Compound & Space group & System & Functional & Remark & Result \\
\hline
Sb2Se3 & P21/c & Sb and Se on each other's sites, charge: 0 & ML-r2SCAN+rVV10 & - & energy cost of swapping two nearby atoms 1.68 eV \\
WN on Si(001) & - & - & ML-r2SCAN meta-GGA & - & interfacial energy γ -1.54 J/m2 \\
monoclinic O$_8$Sr$_2$Zr$_3$ & C2/m, no. 12 & vacancy on the O sublattice & ML-DD-RSH-CAM & further charges may be stable & charge-state transition level (0/1+) referenced to the VBM 5.51 eV \\
YCu$_2$ on O-terminated diamond(110) & - & - & ML-r2SCAN meta-GGA & - & interfacial energy γ -1.90 J/m2 \\
largely disordered ZnY on amorphous ZrO2 & - & - & ML-r2SCAN meta-GGA & a learned potential made the glass; this method failed a lab check & gate electrode EWF 3.53 eV \\
CsZn(SO4)Cl & P21/c & - & ML-r2SCAN meta-GGA & - & modulus of elasticity in shear 9.2 GPa \\
HgAs2 & P41212 & at 300 K & ML-r2SCAN+rVV10 & - & isotopically pure lattice thermal conductivity 0.75 W/m-K \\
monoclinic MgO$_4$W & C2/m, no. 12 & temp. 300 K & ML-r2SCAN meta-GGA & - & isotopically pure lattice thermal conductivity 2.89 W/m-K \\